Surrogate-model predictions

| formula | theory | remark | result |
|---|---|---|---|
| trigonal SrZn2As2(10-11) with an orthorhombic NiSi(011) overlayer | ML-predicted r²SCAN+rVV10 | this method failed a lab check: work of separation | work of separation (WoS) 1.4 J/m² |
| rhombohedral Ba3V2O8(0001) with an orthorhombic ScAlN2(100) [wurtzite (11-20)] overlayer | ML-predicted r²SCAN+rVV10 | - | work of separation (WoS) 1 J/m² |
| rhombohedral RbLuSe2(0001) with a rhombohedral AlF3(0001) overlayer | ML-predicted r²SCAN+rVV10 | - | work of separation (WoS) 0.4 J/m² |
| orthorhombic SiSe2(010) with a tetragonal AgAlS2(101) overlayer | ML-predicted r²SCAN+rVV10 | - | work of separation (WoS) 0.3 J/m² |
| Pm-3m Pd3Sn(111) on Im-3m Na(100) | ML-predicted r²SCAN+rVV10 | - | work of separation (WoS) 1.4 J/m² |
| Im-3m V(110) on P4/nmm BaZrN2(001) | ML-predicted r²SCAN+rVV10 | this method failed a lab check: work of separation | work of separation (WoS) 0.9 J/m² |
| cubic NdSe(100) with a cubic V3Ge(100) overlayer | ML-predicted r²SCAN+rVV10 | - | work of separation (WoS) 2 J/m² |
| cubic Si(111) with a hexagonal AlTi4N3(0001) overlayer | ML-predicted r²SCAN+rVV10 | this method failed a lab check: work of separation | work of separation (WoS) 4 J/m² |
| cubic VH2(110) with a monoclinic Ni3Sn4(001) overlayer | ML-predicted r²SCAN+rVV10 | - | work of separation (WoS) 2.2 J/m² |
| hexagonal Os(10-11) with a hexagonal NbGe2(10-11) overlayer | ML-predicted r²SCAN+rVV10 | - | work of separation (WoS) 5 J/m² |
| trigonal HfS2(0001) with an orthorhombic K2S3(110) overlayer | ML-predicted r²SCAN+rVV10 | - | work of separation (WoS) 0.3 J/m² |
| trigonal Ag2BaS2(10-11) with a cubic NiAl(110) overlayer | ML-predicted r²SCAN+rVV10 | this method failed a lab check: work of separation | work of separation (WoS) 1 J/m² |
| CuPd(110)/rhombohedral oxyfluoride-structured YOF(0001) stack | ML-predicted r²SCAN+rVV10 | this method failed a lab check: a work of adhesion's change between two substrates | interfacial cleavage energy 0.5 J/m² |
| trigonal BeF2(10-11) with a cubic NdSb(100) overlayer | ML-predicted r²SCAN+rVV10 | this method failed a lab check: work of separation | work of separation (WoS) 0.7 J/m² |
| tetragonal V3S(110) with a monoclinic Co2Al9(001) overlayer | ML-predicted r²SCAN+rVV10 | - | work of separation (WoS) 2.8 J/m² |
| orthorhombic MoO3(100) with a cubic K2Se(111) overlayer | ML-predicted r²SCAN+rVV10 | - | work of separation (WoS) 0.4 J/m² |